Surrogate-model predictions

At the ML-r2SCAN+rVV10 level, F-43m YNiBi(100) on R-3m Ca2AsI(10-14) shows a work of separation W_sep of 1.48 J/m².

At the ML-r2SCAN+rVV10 level, cubic NiAl(110) on orthorhombic MoO3(100) (remark: this method failed a lab check: work of separation) shows a work of separation W_sep of 1.15 J/m².

According to ML-r2SCAN+rVV10, cubic La(100) on body-centered tetragonal In(001) has a work of separation W_sep of 1.99 J/m².

According to ML-r2SCAN+rVV10, I4/mcm Mo2B(211) on Pm-3m Ti3AlC(100) has a work of separation W_sep of 4.55 J/m².

According to ML-r2SCAN+rVV10, rhombohedral B13C2(01-15) on hexagonal Tc(0001) has a work of separation W_sep of 4.4 J/m².

At the ML-r2SCAN+rVV10 level, orthorhombic HfSi2(010) on tetragonal BaCu2O2(001) (remark: this method failed a lab check: work of separation) shows a work of separation W_sep of 2.32 J/m².

According to ML-r2SCAN+rVV10, tetragonal TiSb2(110) on trigonal SiO2(01-11) (remark: this method failed a lab check: work of separation) has a work of separation W_sep of 1.29 J/m².

According to ML-r2SCAN+rVV10, tetragonal Nb3B2(100) on rhombohedral Bi2Te3(0001) (remark: this method failed a lab check: work of separation) has a work of separation W_sep of 1.92 J/m².